Surrogate-model predictions for possibly hypothetical materials:

| crystal | space group | case | theory | surface energy [J m⁻²] |
|---|---|---|---|---|
| KCSe | Imm2 | (001) surface | ML-r2SCAN+rVV10 | 0.25 |
| Ta3IrN | Cmcm | (041) slab | ML-DFT-r2SCAN | 2.60 |